| Formula | Symmetry | Theory | Static dielectric constant κ |
|---|---|---|---|
| monoclinic KH7C3O3 | C2/m | ML-r2SCAN and r2SCAN+rVV10 | 4.19 |